Estimates, from a fitted model

Columns: ML-estimated energy gap [electron-volts]; ML-estimated Debye temperature [K]; ML-estimated thermal conductivity [W/m·K]
Rb3FeCl6 (rubidium iron chloride) | 2.2 171 1.09
Mo0.96W0.04S2 | 1.9 304 79
TlTa0.9Nb0.1S3 (thallium tantalum niobium sulfide) | 0.8 183 0.76
PdGe0.25O0.75 | 1.0 257 5.9
TbTa2BiO8 (terbium tantalum bismuth oxide) | 3.4 375 1.45
CsPb2Cl4.41Br0.59 | 4.2 132 0.316
Ga0.97Hg0.03Sb0.99Te0.01 | 0.64 258 11.2
Pr2PCl3 | 2.0 252 1.17